film of tetragonal NbBO4 (110) on HfO2 (110) [Pca2_1] by ML-r²SCAN+rVV10 with HSE06 band edges → valence band offset of NbBO4 with respect to HfO2 -0.47 eV
film of orthorhombic MgTe2O5 (010) on hexagonal ScAl3C3 (0001) by ML-r²SCAN+rVV10 with HSE06 band edges → valence band offset of MgTe2O5 with respect to ScAl3C3 -2.02 eV
film of tetragonal Ba2ZrO4 (001) on tetragonal Ba4Sb2O (001) by ML-r²SCAN+rVV10 with HSE06 band edges → valence band offset of Ba2ZrO4 with respect to Ba4Sb2O -2.95 eV
film of cubic PbTe (111) on trigonal Pr2O2S (0001) by ML-r²SCAN+rVV10 with HSE06 band edges (remark: 4f levels left out) → valence band offset of PbTe with respect to Pr2O2S 1.60 eV
Fm-3m KBr(100) on R-3m Sr3V2O8(0001) by ML-r²SCAN+rVV10 with HSE06 band edges → valence band offset of KBr with respect to Sr3V2O8 0.11 eV
film of cubic DyNiSb (110) on cubic Bi2Sn2O7 (110) by ML-r²SCAN+rVV10 with HSE06 band edges (remark: 4f levels left out) → valence band offset of DyNiSb with respect to Bi2Sn2O7 2.93 eV
film of orthorhombic RuP2 (010) on tetragonal CuBS2 (110) by ML-r²SCAN+rVV10 with HSE06 band edges → valence band offset of RuP2 with respect to CuBS2 -0.03 eV
film of trigonal MgCl2 (0001) on tetragonal AgAlS2 (103) by ML-r²SCAN+rVV10 with HSE06 band edges → valence band offset of MgCl2 with respect to AgAlS2 -2.08 eV